Within ML-r2SCAN+rVV10, rhombohedral Ni3S2(10-11) on top of fcc Cu(111) (remark: this method failed a lab check) is found to have a W_sep of 1.9 J/m². NaCl-type LiI(111) on top of cubic GaAs(110), fit 4 was studied in ML-r2SCAN+rVV10 (remark: this method failed a lab check), where its W_sep equals 0.3 J/m². Within ML-r2SCAN+rVV10, P4/nmm ZrSiS(001) on R-3m CuInO2(11-20) (remark: this method failed a lab check) is found to have a W_sep of 0.7 J/m². Within ML-r2SCAN+rVV10, Fm-3m Pt(110) on P21/m V2O5(001) (remark: this method failed a lab check) is found to have a W_sep of 0.9 J/m². Within ML-r2SCAN+rVV10, hexagonal AlN(11-20) on top of tetragonal MnPd(001), fit 2 (remark: this method failed a lab check) is found to have a W_sep of 2.4 J/m². Within ML-r2SCAN+rVV10, Pm-3m HoTl(100) on I-42d CuGaSe2(110) (remark: this method failed a lab check) is found to have a W_sep of 2.6 J/m². Within ML-r2SCAN+rVV10, hexagonal Pm(0001) on top of pyrite-type PdAs2(100) (remark: this method failed a lab check) is found to have a W_sep of 3.0 J/m². Cmc21 MoP2(111) on Fm-3m CoSi2(111) was studied in ML-r2SCAN+rVV10 (remark: this method failed a lab check), where its W_sep equals 2.4 J/m². Within ML-r2SCAN+rVV10, hexagonal SrP(10-10) on top of orthorhombic AlGaN2(010) [wurtzite (10-10)] (remark: this method failed a lab check) is found to have a W_sep of 1.7 J/m². cubic ScSb(100) on top of tetragonal Ca2ZnN2(110), fit 2 was studied in ML-r2SCAN+rVV10 (remark: this method failed a lab check), where its W_sep equals 0.9 J/m². cubic MgS(100) on top of TaN(10-10) [P-6m2] was studied in ML-r2SCAN+rVV10 (remark: this method failed a lab check), where its W_sep equals 0.6 J/m². hexagonal NiSb(0001) on top of cubic MgSe2(100) was studied in ML-r2SCAN+rVV10 (remark: this method failed a lab check), where its W_sep equals 2.0 J/m². F-43m GaP(110) on P-1 HfZrO4(001) [baddeleyite (001)] was studied in ML-r2SCAN+rVV10 (remark: this method failed a lab check), where its W_sep equals 1.0 J/m². Within ML-r2SCAN+rVV10, tetragonal CoGa3(100) on top of hexagonal Ru(10-10) (remark: this method failed a lab check) is found to have a W_sep of 4.3 J/m². Within ML-r2SCAN+rVV10, hexagonal Hf(0001) on top of orthorhombic LiB3O5(100) (remark: this method failed a lab check) is found to have a W_sep of 1.6 J/m². NaCl-type NaI(100) on top of hexagonal Ru(0001) was studied in ML-r2SCAN+rVV10 (remark: this method failed a lab check), where its W_sep equals 0.9 J/m².